| compound | space group | system | functional | remark | result |
|---|---|---|---|---|---|
| AsBaFZn | P4/nmm, tetragonal | F vacancy, at the chemical potential limit most favorable to the defect | ML-r2SCAN with HSE06 band edges | further charges may be stable | formation energy with Fermi level in mid gap 0.2 eV |
| SmAl4C3N | Cm | interstitial Sm | an ML model of the study of a defect (r2SCAN, against HSE06's band edges, with one trapped carrier's self-interaction removed) | further charges may be stable | defect's formation energy in mid-gap, under the growth that favours it 4.7 eV |
| scandium aluminum oxide ScAlO3 | Pnma, orthorhombic | Cu-for-Al substitution, at the chemical potential limit most favorable to the defect | ML-r2SCAN with HSE06 band edges | further charges may be stable | formation energy with Fermi level in mid gap 0.6 eV |
| MgP2Si | I-42d, tetragonal | Al-for-Si substitution, at the chemical potential limit most favorable to the defect | ML-r2SCAN with HSE06 band edges | further charges may be stable | formation energy with Fermi level in mid gap 0.8 eV |
| ScSe3Si | R-3, rhombohedral | N-for-Se substitution, at the chemical potential limit most favorable to the defect | ML-r2SCAN+rVV10 with HSE06 band edges | further charges may be stable | formation energy with Fermi level in mid gap 2.5 eV |
| manganese zinc selenide MnZnSe2 | Pna2_1, orthorhombic | Ni-for-Mn substitution, at the chemical potential limit most favorable to the defect | ML-r2SCAN with HSE06 band edges | further charges may be stable | formation energy with Fermi level in mid gap 0.6 eV |
| Zn9Hg6Te10Se3S2 | R3 | Te vacancy, in the growth that favours it most | ML-r2SCAN with HSE06 band edges | further charges may be stable | formation energy with Fermi level in mid gap 1.4 eV |
| indium aluminum antimonide In7AlSb8 | F-43m, cubic | Zn-for-In substitution | an ML model of the study of a defect (r2SCAN+rVV10, against HSE06's band edges) | further charges may be stable | defect's formation energy in mid-gap, under the growth that favours it 0.1 eV |